Estimates for ideal, clean interfaces

With surrogate r2SCAN+rVV10, we obtain for V6Si5 (110) on an YbPd (111) substrate an interfacial work of separation of 3.5 J/m².